Estimates, from a fitted model

compound | ML-estimated electronic permittivity
HgBi0.28Sb1.72Te4 = 33.4
Al0.64In0.13Ga0.23Sb = 11.4
MnOsO4 = 10.3
Mg0.8Mn0.2Br2 = 3.48
Ga(BO2)3 = 2.90
Cd0.2Ga0.38Sb0.8Te0.62 = 14.2
Ba3MgP2O9 = 3.08
Li3Fe3BPS10 = 5.2
Au0.02Tl0.98GaS2 = 6.4
SnV4S8 = 12.7
SeO = 4.50
Nb2CoF12 = 2.37
Mg3SiTeSe4 = 5.5
BaO0.61Se0.39 (Fm-3m, #225) = 4.29
InCl3 = 3.16
cubic perovskite CsZnF3 = 2.35